According to ML-HSE, Na2W4O13 (sodium tetratungstate) (P63mc) has a predicted Eg^dir of 3.6 eV.

At the ML-HSE level, CdPd2(PO4)2 (Fddd) shows a predicted Eg^dir of 2.7 eV.

According to ML-r2SCAN+U, Mn3V2O5 (R-3m) has a predicted Eg^dir of 1.6 eV.

At the ML-r2SCAN+rVV10 level, MgRhCl5 (C2/m) shows a predicted Eg^dir of 2.0 eV.

At the ML-r2SCAN+rVV10 level, CdGaAlSe4 (I-4) shows a predicted Eg^dir of 2.3 eV.

According to ML-HSE, C7H14ClN10O6Bi (P-1) has a predicted Eg^dir of 4.8 eV.

According to ML-HSE, Sr2LaMoO5N (P-1) has a predicted Eg^dir of 3.4 eV.

According to ML-r²SCAN, YSnTaO6 (P21/c) has a predicted Eg^dir of 4.2 eV.

According to ML-r²SCAN, PbNiP2O7 (C2/m) has a predicted Eg^dir of 3.4 eV.

At the ML-r2SCAN+rVV10 level, C14H14Cu2F2N4 (P-1) shows a predicted Eg^dir of 1.8 eV.

According to ML-r2SCAN+rVV10, CaGd2Se4 (P2/m) has a predicted Eg^dir of 1.4 eV.

According to ML-HSE, LiAg2F6 (C2/c) has a predicted Eg^dir of 1.8 eV.